Crystal; Symmetry; Case; Method; Remark; Result
La2Sn5/4H-SiC(0001) Schottky contact; -; -; ML-r2SCAN with HSE06 band edges; this method failed a lab check; Φ_Bn 1.29 eV
SrPr3Mg2Ni2O12; C2/c; -; ML-r2SCAN+U and HSE06; -; ε_inf 5.61
LiTlSnSe2; C2/m; -; ML-HSE06; -; ε_inf 9.5
tetragonal AsMo3Sb6; I4/mmm, no. 139; -; ML-r2SCAN; -; resistivity ρ at 300 K 101 uOhm cm
orthorhombic CaO20Ta4Y6; Pmmn, no. 59; lanthanum dopant on a calcium site (La_Ca); ML-r2SCAN with HSE06 band edges; further charges may be stable; charge-state transition level (+/0) referenced to the VBM 4.50 eV
tetragonal As8BGeNb2Th6; P4/nmm, no. 129; -; ML-r2SCAN+rVV10; -; formation energy from the elements -1.21 eV/atom
rhombohedral ordered ZnTe0.2S0.8; R3m, no. 160; neutral zinc vacancy (V_Zn), Zn-rich; ML-r2SCAN+rVV10; -; defect formation energy 1.64 eV
orthorhombic Ge2Si14TiZr7; I212121, no. 24; single Ge ↔ Si site swap, charge: 0; ML-r2SCAN; -; E_f (close antisite pair) -0.13 eV
Ga0.375Al0.625As/In0.1875Al0.5Ga0.3125As grown on GaAs(110); -; -; ML-HSE06+SOC; this method failed a lab check; VBO (Al0.625Ga0.375As − In0.1875Al0.5Ga0.3125As) -0.17 eV
orthorhombic Ge3N6Y2; Fdd2, no. 43; germanium-on-yttrium antisite defect (Ge_Y); ML-HSE06; further charges may be stable; acceptor ionization energy (0/-) 1.76 eV
orthorhombic Cr12Mo8O42W3; P212121, no. 19; chromium vacancy diffusion, ion charge: 3, path: the easiest; ML-r2SCAN on a learned potential's paths; -; migration barrier E_m 2.87 eV
trigonal Co2HfO6; P-31m, no. 162; -; ML-r2SCAN; -; B_0 246 GPa
monoclinic FeHf3RuSc7; C2, no. 5; -; ML-r2SCAN; -; plasma energy ħω_p 1.70 eV
crystalline Nb3WC4/a-ZrO2 interface; -; -; ML-r2SCAN; a learned potential made the glass; work of separation with slabs frozen at the interface geometry 1.68 J m-2
rhombohedral AuCaNaTe; R-3, no. 148; -; ML-r2SCAN; -; B_0 31.9 GPa
orthorhombic GaInS12Sn10; Aea2, no. 41; -; ML-r2SCAN+rVV10; -; valence-band hole effective mass 0.55 m₀
amorphous Si84Al9Hf7 oxide; -; -; ML-r2SCAN+rVV10; a learned potential made the glass; E-modulus 71 GPa
Ba3Zn2Sb4; C2/m; neutral Sb vacancy, Sb-rich; ML-r2SCAN+rVV10; -; defect formation energy 1.15 eV
Al3Sc(111) on ZrO2(111) (baddeleyite structure); -; -; ML-r2SCAN+rVV10 with HSE06 band edges; -; Φ_Bn 1.00 eV
triclinic Mg3Ni4O8; P1, no. 1; -; ML-r2SCAN+U; -; modulus of rigidity 98 GPa
grossite (calcium dialuminate); -; platinum dopant on an aluminum site (Pt_Al), in the growth that favours it most; ML-r2SCAN with HSE06 band edges; further charges may be stable; formation energy for E_F in the middle of the band gap 2.91 eV
orthorhombic BiPt3Sb2; Cmcm, no. 63; -; ML-r2SCAN; -; B_0 130 GPa
rhombohedral O11P2SrTa2; R-3c, no. 167; at 300 K; ML-r2SCAN; -; isotopically pure lattice thermal conductivity 1.79 W m⁻¹ K⁻¹
rhombohedral Mg3Pd3Pm2; R3m, no. 160; -; ML-r2SCAN; -; B_0 71 GPa
amorphous Si0.4Hf0.35Zr0.25O1.556N0.296; -; -; ML-r2SCAN with HSE06's shift; "a learned potential made the glass; this method failed a lab check"; predicted optical band gap (Tauc) 4.32 eV
rhombohedral GaO4SnY; R3m, no. 160; calcium dopant on a tin site (Ca_Sn); ML-r2SCAN with HSE06 band edges; further charges may be stable; acceptor ionization energy (0/-) 2.95 eV
amorphous Sr74Zr15Co11; -; -; ML-r2SCAN; "a learned potential made the glass; the modulus is about 15% above a fully relaxed glass's"; E-modulus 17.8 GPa
ZrNCl monolayer in contact with AuIn2(111); -; -; ML-r2SCAN+rVV10 with HSE06 band edges; this method failed a lab check; Φ_Bn 0.16 eV
Gd3GaO6; P-1; -; ML-HSE06; -; predicted E_gap 5.16 eV
MoTe2 monolayer in contact with RuAl(110); -; -; ML-r2SCAN+rVV10 with HSE06 band edges; this method failed a lab check; Φ_Bn 0.68 eV
amorphous Si0.82Y0.14Ca0.04O0.064N1.217; -; -; ML-r2SCAN; a learned potential made the glass; static relative permittivity 10.8
amorphous 63.5HfO2·18Al2O3·16.8SiO2·1.8P2O5; -; -; ML-r2SCAN+rVV10; a learned potential made the glass; E-modulus 133 GPa